ML-DFT-r2SCAN predicts that NaNbSnO₄ (sodium niobium tin oxide) in I4̄m2 has an effective mass of electrons of 0.80 mₑ.